Estimated by a model fitted to DFT

At the estimated r2SCAN+rVV10 level, fcc Cu(111)/tetragonal InGaSb$_2$(001) [zincblende (100)] (remark: this method failed a lab check: work of separation) shows a work of separation of 1.6 J/m².
According to estimated r2SCAN+rVV10, orthorhombic ScGe(010)/tetragonal Sn(100) has a work of separation of 1.5 J/m².
At the estimated r2SCAN+rVV10 level, tetragonal Ba$_2$Nb$_5$O$_9$(001)/cubic LiBr(100) (remark: this method failed a lab check: work of separation) shows a work of separation of 0.7 J/m².
According to estimated r2SCAN+rVV10, Ga(010) on PdSi(111) (MnP structure) (remark: this method has passed no lab check, and failed one on pairs that react) has a work of separation of 2 J/m².
At the estimated r2SCAN+rVV10 level, Pnma Cs2S(001) on Pnnm FeAs2(010) shows a work of separation of 0.4 J/m².
According to estimated r2SCAN+rVV10, monoclinic HfS$_3$(001)/half-Heusler NbFeSb(110) has a work of separation of 1.4 J/m².
According to estimated r2SCAN+rVV10, hexagonal Ti$_2$GaC(0001)/monoclinic Co$_2$Al$_9$(101) has a work of separation of 4.1 J/m².
At the estimated r2SCAN+rVV10 level, the CuAu(101)/wurtzite-type ZnO(10−10) interface (remark: this method failed a lab check: a work of adhesion's change between two substrates) shows a work of separation of 1.4 J/m².
According to estimated r2SCAN+rVV10, B2 TbMg(110)/scheelite-type CaZnF$_4$(001) (remark: this method failed a lab check: work of separation) has a work of separation of 2.2 J/m².
According to estimated r2SCAN+rVV10, monoclinic ZnWO$_4$(110)/CaFe2O4-type SrIn$_2$O$_4$(100) has a work of separation of 2.2 J/m².
At the estimated r2SCAN+rVV10 level, Fe(110) on Al-ended Ti2AlC(0001) (211 MAX structure) (remark: this method has passed no lab check, and failed one on pairs that react) shows a work of separation of 3.9 J/m².
At the estimated r2SCAN+rVV10 level, tetragonal Sr$_2$Nb$_5$O$_9$(001)/tetragonal NbAs(103) shows a work of separation of 1.4 J/m².
At the estimated r2SCAN+rVV10 level, tetragonal BaNb$_4$O$_6$(001)/hexagonal CdSe(10-10) (remark: this method failed a lab check: work of separation) shows a work of separation of 0.7 J/m².
At the estimated r2SCAN+rVV10 level, Fm-3m Pt(110) on Fm-3m KCl(110) (remark: this method failed a lab check: work of separation) shows a work of separation of 0.6 J/m².
According to estimated r2SCAN+rVV10, the K(110)/TiSi$_2$(001) (C49 type) interface (remark: this method has passed no lab check, and failed one on pairs that react) has a work of separation of 0.8 J/m².
According to estimated r2SCAN+rVV10, tetragonal BiOBr(001)/antiperovskite K$_3$OI(100) has a work of separation of 0.5 J/m².
At the estimated r2SCAN+rVV10 level, the Au(111)/CuAl2-type Ta$_2$B(101) interface (remark: this method has passed no lab check, and failed one on pairs that react) shows a work of separation of 3.5 J/m².
At the estimated r2SCAN+rVV10 level, tetragonal Ti$_5$Se$_4$(100)/tetragonal Dy$_2$O$_2$Te(103) (remark: this method failed a lab check: work of separation) shows a work of separation of 0.9 J/m².
According to estimated r2SCAN+rVV10, SiC(110) [F-43m]/cubic FeSi(110) has a work of separation of 4.2 J/m².
At the estimated r2SCAN+rVV10 level, δ-ZnCl$_2$(100)/tetragonal Cs$_2$HgO$_2$(001) shows a work of separation of 0.3 J/m².
At the estimated r2SCAN+rVV10 level, tetragonal HfO$_2$(101)/InSe(0001) [P-6m2] shows a work of separation of 0.3 J/m².
At the estimated r2SCAN+rVV10 level, tetragonal Ta$_4$N$_5$(001)/tetragonal ZrSiS(001) shows a work of separation of 1.4 J/m².
According to estimated r2SCAN+rVV10, the Ni(001)/Mo-terminated cubic perovskite-type SrMoO$_3$(001) interface (remark: this method has passed no lab check, and failed one on pairs that react) has a work of separation of 2.8 J/m².
At the estimated r2SCAN+rVV10 level, Fm-3m Ni(110) on Pbcn V2C(110) shows a work of separation of 5 J/m².
At the estimated r2SCAN+rVV10 level, Imma BaAg2(011) on Pnma TiB(001) shows a work of separation of 2 J/m².
At the estimated r2SCAN+rVV10 level, WC-type MoP(10-11)/orthorhombic LaOS(110) (remark: this method failed a lab check: work of separation) shows a work of separation of 1.4 J/m².
According to estimated r2SCAN+rVV10, trigonal SrMg$_2$As$_2$(0001)/hexagonal CdSe(0001)B has a work of separation of 0.9 J/m².
At the estimated r2SCAN+rVV10 level, Pm-3m NbO(100) on R-3m Sr2NI(0001) (remark: this method failed a lab check: work of separation) shows a work of separation of 0.4 J/m².
At the estimated r2SCAN+rVV10 level, C15 YNi$_2$(111)/fluorite-type PrH$_2$(111) shows a work of separation of 2 J/m².
At the estimated r2SCAN+rVV10 level, Pnma IrGe(011) on P-6m2 WC(11-20) shows a work of separation of 3.5 J/m².
At the estimated r2SCAN+rVV10 level, the In(101)/wolframite-type MgWO$_4$(010) interface (remark: this method failed a lab check: a work of adhesion's change between two substrates) shows a work of separation of 0.4 J/m².
At the estimated r2SCAN+rVV10 level, Pnma Ru2Si(001) on R-3m GaGeTe(0001) (remark: this method failed a lab check: work of separation) shows a work of separation of 0.8 J/m².